These notes report only estimates from a machine-learned model of what the named methods would give, not calculations or measurements. Some random noise has been added.

Estimated HSE06 puts the pair binding strength (energy by which the neutral pair lies below its separate neutral constituents) for SiGe with the Ta_i defect sitting right next to the Al interstitial at 1.0 eV.
What does estimated HSE06 give for the binding energy (neutral pair relative to its separate neutral parts, positive if bound) of one P atom in place of a host Te atom directly beside the C-on-Te substitution in ZnTe (F-43m)? -0.1 eV.
For reference, the estimated HSE06 total neutral-cluster binding energy for a vacancy with one Ga and one N on neighbouring lattice sites in Si is 3.5 eV.
[estimated r2SCAN] The interfacial segregation energy (energy at the preferred interface site, taking the semiconductor interior as zero) for an extra vanadium atom between lattice sites located at the Si(001)/ZrNi3 (relaxed from COD 1523228) boundary (remark: an idealized interface) is -2.19 eV.
At the estimated r2SCAN level, the relaxed separation work for the CuPd(110)/YF3(001) (β-YF3 structure) boundary decorated with 9.2e14 atoms/cm² of Mg (remark: not checked against measurements) is 1.1 J/m2.
The estimated HSE06 pairing energy (isolated neutral defects minus neutral pair, positive if bound) for one S atom in place of a host O atom and a vacancy on the Ge sublattice on neighbouring sites in GeO2 (P42/mnm) is 6.7 eV.
